* β-Ga₂O₃/β-Al₁.₅Ga₀.₅O₃ on β-Ga₂O₃(001): an ML model of a dielectric-dependent hybrid+SOC (remark: this method failed a lab check) valence band offset Ev(first layer) − Ev(second layer) 0.28 eV
* KNbO₃/Ba₀.₅Pb₀.₅HfO₃ on SrHf₀.₅Sn₀.₅O₃(001): an ML model of a dielectric-dependent hybrid+SOC (remark: this method failed a lab check) valence band offset Ev(first layer) − Ev(second layer) -0.32 eV